Approximate values from a learned model for known or invented materials

TiC(110)–Au(001) interface by ML-r2SCAN+rVV10 (remark: this method failed a lab check) => ideal work of separation 2.89 J m-2
Ni7Fe22O40 in P2 by ML-r2SCAN+U => average electron effective mass 5.1 mₑ
Sr2P2TeO9 in P-1, no. 2, (010) slab by ML-DFT (r2SCAN) => ionization potential 6.65 eV
Co(0001)/single-layer phosphorene contact by ML-r2SCAN+rVV10 => ideal work of separation (unrelaxed) 3.27 J m-2
monoclinic AlNbO4(110) on tetragonal Cu2HgSiTe4(110), lattice match 3 by ML-r2SCAN+rVV10 (remark: this method failed a lab check) => ideal work of separation 0.43 J m-2
vanadium molybdenum oxide (V3MoO6) in R3, no. 146 by ML-r2SCAN+U+rVV10, with HSE06's ε∞ => static relative permittivity 15.6
amorphous Mg-B-O-N (cation ratio Mg:B = 86:14, N/(N+O) = 0.2) by ML-r2SCAN+rVV10 (remark: a learned potential made the glass) => E_form -2.39 eV/atom
trigonal Nd2O2Se(01-11) on tetragonal Ba3In2O6(001) by ML-r2SCAN+rVV10 with HSE06 band edges (remark: 4f levels left out) => valence-band offset (Nd2O2Se minus Ba3In2O6) 1.44 eV
Mo(110) on LiTaO3(10−10) (lithium niobate structure) by ML-r2SCAN+rVV10 (remark: this method failed a lab check) => ideal work of separation 1.79 J m-2
ZnPdScO4 in C2/c by ML-DFT (r2SCAN) => hole mass 3.02 mₑ
Y6TlIrC2 in Pm-3m by ML-r2SCAN+rVV10 => predicted E_gap 0.00 eV
strontium aluminum thorium oxide (SrAl2ThO6) in I-42m, no. 121 by ML-DFT (r2SCAN) => high-frequency dielectric constant 4.06
R-3m KBiS2(10-14) on Cmcm La3TaO7(001) by ML-r2SCAN+rVV10 with HSE06 band edges => valence-band offset (KBiS2 minus La3TaO7) 1.19 eV
bilayer Na2WSe4 by ML-r2SCAN+rVV10 (remark: this method failed a lab check) => W_sep 0.242 J m-2
amorphous SiO2/HfO2 with a mixed-oxide dipole layer (75% Ra, 25% Mg) by ML-DFT (r2SCAN) (remark: a learned potential made the glass; this method failed a lab check; the HfO2 is largely crystalline) => threshold-voltage change (ΔV_TH) -0.997 V
amorphous Ge–As–Se (21 at.% Ge, 13 at.% As and 66 at.% Se) by ML-r2SCAN+D3 (remark: a learned potential made the glass) => predicted E_g (without band tails) 1.78 eV